- Ca2Co6P3 (space group P-62m): ML-r²SCAN interband ε2 at 5 eV 5.85
- YTc2Ge2 (space group I4/mmm): ML-r²SCAN (remark: probably metallic, and in good metals electrons carry most of the heat) minimum lattice thermal conductivity 0.771 W/m·K
- Tl2AsPH6IBr (space group P-1): ML-r²SCAN estimated minimum direct energy gap 2.92 eV
- Zr2MnIn (space group P4/mmm): ML-r²SCAN stiffness coefficient c13 80 GPa
- Mg2Zr2GaSbN2 (space group P-6m2): ML-r²SCAN product of resistivity and electron mean free path along the most favourable axis 13.3 ×10⁻¹⁶ Ω m²
- Rb2LiBr3 (space group Pnma): ML-r2SCAN+rVV10 mean vibrational frequency 114 1/cm
- MgTiTeO6 (space group P-31c): ML-r²SCAN frequency ω of the strongest infrared-active mode 431 1/cm
- Na3SeS2 (space group P321): ML-r2SCAN+rVV10 cohesive energy per atom 3.06 eV/atom
- NaAg3HfS4 (space group P-43m): ML-r2SCAN+rVV10 and r2SCAN intensity of the strongest infrared line 804 km/mol
- Si0.875Sn0.125/In0.125Al0.6875Ga0.1875As0.375P0.625 heterojunction, (001) orientation, at the in-plane lattice constant of GaAs: ML-HSE06 with spin–orbit coupling estimated band gap Eg of In0.125Al0.6875Ga0.1875As0.375P0.625 1.85 eV
- Mg2CdO3 (space group Cc): ML-r²SCAN maximum thickness-mode electromechanical coupling coefficient k_t² 5.65 %
- VZn6 (space group Fm-3m): ML-r²SCAN reflectivity for light of wavelength 450 nm 51.1 %
- Ba3Mg2Sn3 (space group Cmcm): ML-r²SCAN total magnetic moment per atom 0.000 Bohr magnetons per atom
- LaAg2Mg4 (space group Cmmm): ML-r²SCAN σ_abs/V for a small spherical nanoparticle in water at λ = 700–1350 nm 3.92 μm²/μm³
- Sm2Zn3Cu3Te11 (space group P3): ML-r2SCAN+rVV10 average interband ε₂ between 800 and 2500 nm 9.3
- LaAlSe3 (space group C2/m): ML-r2SCAN+rVV10 average sound velocity 2.54 km s⁻¹